{"compound": "Pt5GeAs", "space_group": "P4/mmm", "method": "ML-r²SCAN", "bulk modulus [GPa]": 207}